formula, space group, system, method, remark, result
P4/mmm NbRu(111) on Pnma NdScO3(101), -, -, ML-r²SCAN+rVV10, this method failed a lab check, work of separation W_sep 2.6 J m⁻²
Zr2NaK3O6, "C2/m, #12", (001) surface, ML-RPBE, -, H adsorption energy (RPBE) 0.7 eV
Zn5SCl4, "I41/a, #88", -, ML-r2SCAN, without LO-TO splitting, ω_max(Γ) 367 cm-1
Na3CuO2, P42/mnm, at 300 K, ML-r2SCAN, -, isotopically pure lattice thermal conductivity 2.9 W/m-K
InRhY, "P-62m, #189", "Rh–In exchange defect, charge: 0", ML-r2SCAN, -, site-exchange energy for two neighboring atoms 1.5 eV
Y3TeSe2, "P-3m1, #164", -, ML-r²SCAN+rVV10, -, formation energy -1.9 eV per atom
In0.6875Ga0.3125P/In0.625Ga0.375As on InAs(001), -, -, ML-HSE06 with spin–orbit coupling, this method failed a lab check, valence band offset ΔEv (positive if lower in the second layer) -0.2 eV
R3m InSe(0001) on P-3m1 Pd3P2S8(0001), -, -, ML-r²SCAN+rVV10, this method failed a lab check, work of separation W_sep 0.1 J m⁻²
SmLaSi2O7, "Imma, #74", -, ML-r2SCAN, -, rigidity modulus 93 GPa
amorphous Al0.51Si0.38La0.11O1.107N0.389, -, -, ML-r²SCAN+rVV10, a learned potential made the glass, density 3.4 g/cm³
Nb3Ni in contact with amorphous Al2O3, -, -, ML-r2SCAN, a learned potential made the glass; this method failed a lab check, WF_eff 3.9 eV
MoCaO4, "F-43m, #216", interstitial Li atom, ML-r²SCAN with HSE06 band edges, further charges may be stable, ε(+1/0) − Ev 4.5 eV
amorphous Si71Mg17B12 oxide, -, -, ML-r2SCAN, a learned potential made the glass, static relative permittivity 4.6
AlGaTlRbS4, "C2/c, #15", (001) surface, ML-r2SCAN, -, VBM depth below vacuum 5.5 eV
Ir2Rh5As, "Pbam, #55", -, ML-r2SCAN, -, plasma frequency 3.7 eV
BiYSr2Se5, "Cm, #8", Mg on the Bi site, "an ML model of the study of a defect (r²SCAN+rVV10, against HSE06's band edges)", further charges may be stable, ΔHf of the defect at EF = E_VBM + Eg/2 in its most favorable growth limit 0.1 eV
BaAg2BIn, I4mm, -, ML-r2SCAN, -, plasma frequency 4.2 eV
"TiO2(110) [P42/mnm] covered by trirutile-type Bi2MgO6(110), coincidence cell 3", -, -, ML-r²SCAN+rVV10, this method failed a lab check, work of separation W_sep 1.3 J m⁻²
K3LiCa2Ti2O8, Pmn21, -, ML-r2SCAN, -, electronic part of the relative permittivity at the r²SCAN level 3.0
C12H12NaO12Y, "C2221, #20", (011) surface, ML-r²SCAN+rVV10, -, surface energy 0.4 J m⁻²
Co5LiTeSe7, "Cm, #8", -, ML-r2SCAN, -, predicted energy gap 0.0 eV
sodalite-type Mg4P6N12S, -, -, ML-r2SCAN, without LO-TO splitting, ω_max(Γ) 1127 cm-1
"tetragonal MgH2(110)/cubic Si(110) heterointerface, coincidence cell 2", -, -, ML-r²SCAN+rVV10 with HSE06 band edges, -, valence band offset ΔEv (positive if lower in the substrate) -2.7 eV
Os(10-10)–single-layer GaSe interface, -, -, ML-r²SCAN+rVV10 with HSE06 band edges, this method failed a lab check, electron barrier height 1.0 eV
V2Ta4Th2B11, "Cmmm, #65", (130) surface, ML-r²SCAN+rVV10, -, work function 3.9 eV
cubic CaSe(100) covered by fcc Cu(100), -, -, ML-r²SCAN+rVV10, this method failed a lab check, work of separation W_sep 1.0 J m⁻²
Re2Mn3O10, "R-3m, #166", -, ML-r²SCAN+rVV10, -, formation energy -1.9 eV per atom
Rh(001) on Sn-ended SrSnO3(010) (orthorhombic perovskite structure), -, -, ML-r²SCAN+rVV10, this method failed a lab check, work of separation W_sep 2.2 J m⁻²
ZnCo6Sc12, "Im-3, #204", -, ML-r2SCAN, -, predicted energy gap 0.0 eV
Nb2CSe2 bilayer, -, -, ML-r²SCAN+rVV10, this method failed a lab check, ideal work of separation 0.39 J m⁻²
"junction between Ba0.5Sr0.5Zr0.5Sn0.5O3 and Ba0.5Pb0.5Zr0.5Hf0.5O3, coherently strained to (001)-oriented Ba0.5Pb0.5Zr0.5Hf0.5O3", -, -, an ML model of a dielectric-dependent hybrid with spin–orbit coupling, this method failed a lab check, conduction band offset ΔEc (positive if lower in the first layer) -1.1 eV
amorphous Al36Ti32Ta27Ge5 oxide, -, -, ML-HSE06, a learned potential made the glass, predicted gap with tail states 4.3 eV